Output of a DFT surrogate for real and hypothetical materials (not first-principles results).

[ML-PBEsol] Ba(N2)5 (space group P4/mcc): intensity of the strongest IR band = 3743 km/mol
[ML-r2SCAN+U and HSE06] Mg2CrAsS6 (space group R3): intensity of the strongest IR band = 1462 km/mol